{"formula": "monolayer TiS3 on NiSi2(110)", "xc": "ML-r²SCAN+rVV10 with HSE06 band edges", "remark": "this method failed a lab check", "n-type barrier height [eV]": 0.23}
{"formula": "Zn(0001) on Sr-ended SrSnO3(010) (orthorhombic perovskite structure)", "xc": "ML-r²SCAN+rVV10", "remark": "this method failed a lab check", "work of separation [J m-2]": 0.75}
{"formula": "monoclinic MgVP2O7", "sg": "C2, No. 5", "xc": "ML-r²SCAN+U", "modulus of elasticity in shear [GPa]": 68}
{"formula": "trigonal Cu4TeSe3", "sg": "P3m1, No. 156", "case": "neutral Se monovacancy (VSe), selenium-rich environment", "xc": "ML-r²SCAN", "formation enthalpy [eV]": 1.09}
{"formula": "single-layer MoSSe (Se side down) on a ZrSiS electrode", "xc": "ML-r²SCAN+rVV10 with HSE06 band edges", "remark": "this method failed a lab check", "n-type barrier height [eV]": 1.25}
{"formula": "Al0.375Ga0.625As/Ge heterojunction, (001) orientation, at the in-plane lattice constant of Si0.75Ge0.25", "xc": "ML-HSE06 with spin–orbit coupling", "remark": "this method failed a lab check", "band offset VBM(Al0.375Ga0.625As) − VBM(Ge) [eV]": -0.81}
{"formula": "Co2Ir3O8", "sg": "R-3m", "xc": "ML-r²SCAN+U", "ΔEf [eV per atom]": -0.95}
{"formula": "triclinic PdZnAl4As4", "sg": "P-1, No. 2", "xc": "ML-G0W0 with spin-orbit coupling", "predicted electronic band gap [eV]": 0.74}
{"formula": "tetragonal Zn2OS", "sg": "I-42d, No. 122", "case": "substitutional N impurity at the S site (NS), at the defect's most favorable μ limit", "xc": "ML-r²SCAN with HSE06 band edges", "remark": "further charges may be stable", "defect formation enthalpy with the Fermi energy at midgap [eV]": 2.09}
{"formula": "orthorhombic V6GaAl5", "sg": "Immm, No. 71", "case": "one gallium and one aluminum atom with their lattice sites swapped, charge: 0", "xc": "ML-r²SCAN", "defect formation energy E_form of a closely spaced antisite pair [eV]": 0.01}
{"formula": "amorphous Y–W–Sn–O (24 at.% Y, 6 at.% W, 5.3 at.% Sn and 64.7 at.% O)", "xc": "ML-r²SCAN", "remark": "a learned potential made the glass", "static relative permittivity": 17.8}
{"formula": "Si0.15625Ge0.78125Sn0.0625/Si0.15625Ge0.84375 heterojunction, (001) orientation, at the in-plane lattice constant of Si0.25Ge0.75", "xc": "ML-HSE06 with spin–orbit coupling", "remark": "this method failed a lab check", "band offset VBM(Si0.15625Ge0.78125Sn0.0625) − VBM(Si0.15625Ge0.84375) [eV]": 0.15}
{"formula": "cubic Zr6AlPN7", "sg": "Fm-3m, No. 225", "xc": "ML-HSE", "predicted electronic band gap [eV]": 0.00}
{"formula": "Ti3Co6Te3MoRh2", "sg": "P3m1", "xc": "ML-r²SCAN+D4", "K0 [GPa]": 163}
{"formula": "Pt3Sn(111) in contact with BaO(001) (rock salt type)", "xc": "ML-r²SCAN+rVV10 with HSE06 band edges", "n-type barrier height [eV]": 1.70}
{"formula": "LiMnS2", "sg": "Pnnm", "case": "(110) surface", "xc": "ML-r²SCAN", "IP [eV]": 5.35}
{"formula": "amorphous AsSbTeSe (atomic ratio As:Sb:Te:Se = 22:33:19:26)", "xc": "ML-r²SCAN+rVV10", "remark": "a learned potential made the glass", "material density [g/cc]": 5.42}
{"formula": "amorphous Ti–Ta–Bi–O (16.3 at.% Ti, 10.1 at.% Ta, 6.2 at.% Bi and 67.3 at.% O)", "xc": "ML-r²SCAN+rVV10", "remark": "a learned potential made the glass", "formation energy relative to the pure elements [eV per atom]": -2.91}
{"formula": "Mg(0001) in contact with B-terminated ReB2(0001) (rhenium diboride type)", "xc": "ML-r²SCAN+rVV10", "remark": "this method failed a lab check", "work of separation [J m-2]": 2.21}
{"formula": "orthorhombic Pt3Bi2(141)", "sg": "Ibam, No. 72", "xc": "an ML model of the study of adsorption in HSE06 (starting from r²SCAN's structures)", "ΔE_S* (HSE06) [eV]": -0.66}
{"formula": "tetragonal Ta2Mo3(102)", "sg": "P4/mmm, No. 123", "xc": "ML-r²SCAN", "H adsorption energy (r2SCAN) [eV]": -1.00}
{"formula": "tetragonal Rb3Na2I3Cl2", "sg": "I4/mmm, No. 139", "xc": "ML-HSE", "predicted electronic band gap [eV]": 4.82}
{"formula": "P-3m1 SiTe2(01-11) on F-43m CuI(100)", "xc": "ML-r²SCAN+rVV10", "remark": "this method failed a lab check", "work of separation [J m-2]": 0.38}
{"formula": "rhombohedral HgIn(11-20)/orthorhombic LaGaO3(001) interface", "xc": "ML-r²SCAN+rVV10 with HSE06 band edges", "remark": "this method failed a lab check", "n-type barrier height [eV]": 1.90}